Crystal & Functional & Remark & φBn [eV] \\
\hline
monolayer PtSe2 contacted by In(001) & ML-r2SCAN+rVV10 with HSE06 band edges & this method failed a lab check & 0.7 \\
monolayer ZrS3 contacted by Sc(10-10) & ML-r2SCAN+rVV10 with HSE06 band edges & this method failed a lab check & 0.0 \\
monolayer Bi2Te3 contacted by NbC(100) & ML-r2SCAN+rVV10 with HSE06 band edges & this method failed a lab check & -0.9 \\
monolayer TiS3 contacted by Pd(111) & ML-r2SCAN+rVV10 with HSE06 band edges & this method failed a lab check & 0.3 \\
monolayer InSe contacted by HfSiS & ML-r2SCAN+rVV10 with HSE06 band edges & this method failed a lab check & 0.6 \\
monolayer HfSe2 on TaSe2 & ML-r2SCAN+rVV10 with HSE06 band edges & this method failed a lab check & 0.8 \\
monolayer MoSi2N4 contacted by Pt3Sn(111) & ML-r2SCAN+rVV10 with HSE06 band edges & this method failed a lab check & 0.9 \\
monolayer WSSe (Se side down) on HfSiS & ML-r2SCAN+rVV10 with HSE06 band edges & this method failed a lab check & 1.5 \\
monolayer WSSe (S side down) on Au(111) & ML-r2SCAN+rVV10 with HSE06 band edges & this method failed a lab check & 0.6 \\
monolayer InSe contacted by Re(0001) & ML-r2SCAN+rVV10 with HSE06 band edges & this method failed a lab check & 0.7 \\
monolayer MoSi2N4 on Ta(111) & ML-r2SCAN+rVV10 with HSE06 band edges & this method failed a lab check & -0.1 \\
monolayer Bi2Te3 contacted by CoSi2(110) & ML-r2SCAN+rVV10 with HSE06 band edges & this method failed a lab check & -0.6 \\